Machine-learning estimates, not calculations

polar orthorhombic HfO2, substitutional As on the Hf site as a nearest neighbour of one Si atom in place of a host Hf atom / ML-estimated HSE06 (remark: shallow levels aren't counted) / +1/-1 level relative to the VBM 3.41 eV